Compound  Method  Specific interfacial energy [J m⁻²]
InAs (001) contacted by Pd₅In₃  ML-DFT (r2SCAN)  0.77
6H-SiC (0001) contacted by PdTe  ML-DFT (r2SCAN)  1.18
β-Ga₂O₃ (001) contacted by Hf₂Pd  ML-DFT (r2SCAN)  -3.27
Ta2C on AlSb(001)  ML-DFT (r2SCAN)  1.53